These calculated values have been blurred a little, so none is exact

According to approximate HSE06, C in place of one Al atom paired with interstitial H in α-Al2O3 (remark: C_Al–H_i(-2) has rearranged away from the named sites) has a 0/-2 thermodynamic level (from VBM) of 5.3 eV.